Estimates, from a fitted model

# ML-estimated mean atomic volume [Å³/atom]; ML-estimated highest zone-center phonon frequency [cm⁻¹]; ML-estimated energy of formation [eV/atom]
LiHf3H6BrN2 = 11.19, 1700, -0.97
V2S2C = 13.55, 720, -0.84
Ba2NdAu2ClO6 = 18.46, 680, -2.09
Mg2H3ClO3 = 10.87, 3800, -2.00
BaWSeB2S5 = 21.7, 900, -0.97